Machine-learning estimates, not calculations

Crystal & Case & Method & Remark & Result \\
\hline
ferroelectric orthorhombic hafnium oxide & Al-O pair (Al(Hf)–O(i)) & estimated DFT-HSE06 & shallow levels aren't counted & ε(+2/+1) − E_v 0.69 eV \\
4H-silicon carbide & Cu-O pair (Cu(i)–O(i)) & ML-estimated DFT-HSE06 & - & E_b for (Cu(i)-O(i))^{+1} formed from Cu(i)^{+1} + O(i)^{0} (positive if bound) 0.85 eV \\